Machine-learning estimates, not calculations

## monoclinic HfO2 [P21/c], P on O's site next to Sc on Hf's site
ML-HSE06 results
E_bind (P_O⁷⁺ + Sc_Hf⁻ -> (P_O-Sc_Hf)⁶⁺, energy released on pairing): 2.18 eV

## Al2O3 [C2/m, no. 12], migration of the arsenic interstitial, θ-phase, charge state +1
ML-estimated r2SCAN results
migration barrier: 0.5 eV